Values estimated by a neural network for real and hypothetical materials (not first-principles results):

We ran ML-r2SCAN on Ni₉SbV₂ (P4/mmm) and found that its E_f is -0.13 eV/atom.
When a-C₀.₈₂H₀.₁₈ (2.321 g/cm3) is calculated with ML-r²SCAN+rVV10 (remark: a learned potential made the glass), the elastic modulus is 293 GPa.
We ran ML-HSE06 with spin–orbit coupling on the Al₀.₇₅Ga₀.₂₅As₀.₆₂₅Sb₀.₃₇₅–Al₀.₆₂₅Ga₀.₃₇₅Sb heterointerface on a (001) InP substrate (remark: this method failed a lab check) and found that its VBO (Al₀.₇₅Ga₀.₂₅As₀.₆₂₅Sb₀.₃₇₅ relative to Al₀.₆₂₅Ga₀.₃₇₅Sb) is -0.60 eV.
When F₇RbV₂ (C2/c) is calculated with ML-r2SCAN, the E_f is -3.28 eV/atom.
We ran ML-r²SCAN+rVV10 on AgMg(110)/BeO(112̄0) (remark: this method failed a lab check) and found that its work of separation is 0.57 J/m^2.
When F-43m CuBr(110) on R-3c Al2O3(11-23) is calculated with ML-r²SCAN+rVV10 (remark: this method failed a lab check), the work of separation is 0.66 J/m^2.
When a-H₃₂Ni₂₇Fe₂₆B₁₅ is calculated with ML-r2SCAN (remark: a learned potential made the glass; the modulus is about 15% above a fully relaxed glass's), the elastic modulus is 135 GPa.
When the AlN(101̄0)/La₂SiO₅(010) interface is calculated with ML-r²SCAN+rVV10 with HSE06 band edges, the VBO (AlN relative to La₂SiO₅) is 1.11 eV.
When HoNiC2 (Amm2) is calculated with ML-r2SCAN, the bulk resistivity at room temperature is 65 μΩ cm.
We ran ML-r2SCAN on IrMg₂Ta₃ (P6₃/mmc) and found that its bulk modulus K is 146 GPa.
We ran ML-r²SCAN with HSE06 band edges on the InGaAs₂(001)–ZrMo₂ interface (remark: this method failed a lab check) and found that its electron injection barrier is -0.13 eV.
When the Si–Ti antisite pair in Si₃TiZr₂ (P4/mmm) (charge: 0) is calculated with ML-r2SCAN, the formation energy of a pair of neighbouring anti-site defects is 2.67 eV.
When FTeTl (P3m1) (temperature: 300 K) is calculated with ML-r²SCAN+rVV10, the isotopically pure lattice thermal conductivity is 0.91 W/mK.
When FeRa₂S₄ (P2₁/c) (temperature: 300 K) is calculated with ML-r²SCAN+U, the isotopically pure lattice thermal conductivity is 0.63 W/mK.
When the K₀.₅Na₀.₅TaO₃–Ba₀.₅Sr₀.₅TiO₃ heterointerface on a (001) SrSnO₃ substrate is calculated with an ML model of a dielectric-dependent hybrid with spin–orbit coupling (remark: this method failed a lab check), the VBO (K₀.₅Na₀.₅TaO₃ relative to Ba₀.₅Sr₀.₅TiO₃) is -0.34 eV.
When LaS₂Y (P4/mmm) is calculated with ML-HSE06, the predicted band gap Eg is 0.00 eV.